Estimates for ideal, clean interfaces

ML-estimated r²SCAN+rVV10 predicts that Pd3Te2(110) [Cmcm]/Bi4O7(010) [P-1] (remark: this method failed a lab check: work of separation) has a separation work of 0.98 J m-2.
ML-estimated r²SCAN+rVV10 predicts that LaB6(111) [Pm-3m]/K3Sb(0001) [P63/mmc] (remark: this method failed a lab check: work of separation) has a separation work of 0.97 J m-2.
ML-estimated r²SCAN+rVV10 gives Ti(0001) [P63/mmc]/In(110) [I4/mmm] a separation work of 2.69 J m-2.
ML-estimated r²SCAN+rVV10 gives RbHoO2(0001) [R-3m]/ZnRh2O4(111) [Fd-3m] a separation work of 1.22 J m-2.
ML-estimated r²SCAN+rVV10 predicts that AlB2(0001) [P6/mmm]/Mo3B2(100) [P4/mbm] has a separation work of 4.05 J m-2.
ML-estimated r²SCAN+rVV10 predicts that MnSb(10-10) [P63/mmc]/NbN(10-11) [P-6m2] has a separation work of 2.36 J m-2.
ML-estimated r²SCAN+rVV10 gives Fm-3m Ir(111) on P4/nmm LaOF(101) (remark: this method failed a lab check: work of separation) a separation work of 1.26 J m-2.
ML-estimated r²SCAN+rVV10 gives P4132 Nb3Al2C(100) on Pm-3m YZn(100) a separation work of 3.36 J m-2.
ML-estimated r²SCAN+rVV10 predicts that ZrGe(110) [Pnma]/ZrSi2(021) [Cmcm] has a separation work of 2.42 J m-2.
ML-estimated r²SCAN+rVV10 predicts that YSi2(001) [I41/amd]/ZnSe(110) [F-43m] (remark: this method failed a lab check: work of separation) has a separation work of 0.68 J m-2.
ML-estimated r²SCAN+rVV10 predicts that Na(110) [Im-3m]/GeTe(100) [Fm-3m] (remark: this method failed a lab check: work of separation) has a separation work of 0.81 J m-2.
ML-estimated r²SCAN+rVV10 predicts that TiSi2(021) [Cmcm]/Si3N4(10-10) [P63/m] (remark: this method failed a lab check: work of separation) has a separation work of 1.96 J m-2.
ML-estimated r²SCAN+rVV10 predicts that MgCu2(100) [Fd-3m]/HfIr3(100) [Pm-3m] has a separation work of 3.84 J m-2.
ML-estimated r²SCAN+rVV10 gives Nb(110) on top of SiC(11−20) (4H structure) (remark: this method failed its lab check) an ideal work of separation (W_sep) of 4.05 J m-2.
ML-estimated r²SCAN+rVV10 predicts that NbRuSb(100) [F-43m]/Ca4P2O(001) [I4/mmm] has a separation work of 1.7 J m-2.
ML-estimated r²SCAN+rVV10 predicts that I4/mcm W2B(211) on Fm-3m ThP(100) has a separation work of 3.04 J m-2.